# Predictions of a model fitted to DFT for real and hypothetical materials

ML-r²SCAN+rVV10 with HSE06 band edges run on YbPd(111) contact on BaMg2P2(0001) (remark: this method failed a lab check) finished: electron injection barrier = 0.45 eV
ML-r²SCAN+rVV10 run on C12H19BO3 (P-1) finished: formation energy per atom = -0.31 eV/atom
ML-r²SCAN+rVV10 with HSE06 band edges run on Ta(110) contact on Mg2SiO4(010) (remark: this method failed a lab check) finished: electron injection barrier = 2.13 eV
ML-r²SCAN+rVV10 run on Zr2Se(010)/TiSe2(0001) stack (remark: this method failed a lab check) finished: work of separation = 2.00 J m-2
ML-r²SCAN+rVV10 run on KPa8Tl7Se24 (Cmc2_1) finished: incompressibility = 31.4 GPa
ML-r²SCAN with HSE06's shift run on glassy Ta0.33Se0.25Te0.23Ga0.19 (remark: a learned potential made the glass; this method failed a lab check) finished: predicted E_g (Tauc) = 1.72 eV
ML-r²SCAN+rVV10 run on amorphous Ti59Y26Mg15 oxide (remark: a learned potential made the glass) finished: elastic modulus = 122 GPa
ML-r²SCAN+rVV10 run on glassy Si0.7Sr0.15Al0.09B0.06O1.78 (remark: a learned potential made the glass) finished: energy of formation ΔE_f = -3.04 eV/atom
ML-DFT (r2SCAN) run on SbO3 (R-3c), neutral O vacancy (V_O), μ_O at the O-rich limit finished: E_form = 1.19 eV
ML-r²SCAN+rVV10 run on Cd(0001) on TaN(10−11) (ε-TaN structure) (remark: this method failed a lab check) finished: work of separation = 1.62 J m-2
ML-DFT (r2SCAN) run on Ca3(AlO3)2 (R-3c) finished: static ε_r = 13.4
ML-r²SCAN+rVV10 run on Cs2Mg3Cd5PbSe10 (P-1), 300 K finished: lattice thermal conductivity without isotope scattering = 0.42 W/(m·K)
ML-r²SCAN+rVV10 with HSE06 band edges run on monolayer Sb2Te3 on Sn(100) (remark: this method failed a lab check) finished: electron injection barrier = -0.14 eV
ML-DFT (r2SCAN) run on Fe4PdB2P(102) surface (I4/mcm) finished: vacuum work function = 4.70 eV
ML-DFT (r2SCAN) run on Ba2Y2Mg7Mn30Ni32 (Fm-3m) finished: shear modulus G = 55 GPa
ML-DFT (r2SCAN) run on VRh on GaAs(001) finished: interfacial energy per unit area (γ_int) = 0.53 J m-2